Estimates, from a fitted model

For each compound: ML-estimated bulk modulus [GPa]; ML-estimated shear modulus [GPa]; ML-estimated melting point [K]
Er3Ni2O7: 160 65 1856
SrV2Te6: 33 13 1142
Zr12Pd: 90 29 1566
Cu3AgS2: 68 22 1080
La$_{0.31}$Y$_{1.69}$Zr$_{2}$O$_{7}$: 170 90 2475
Li$_{0.29}$Ni$_{0.71}$O: 150 68 1629
Cs$_{3}$Na$_{3}$TlPF$_{12}$: 27 12 742
SiC$_{1.017}$B$_{0.0127}$Cu$_{0.0022}$: 210 180 2668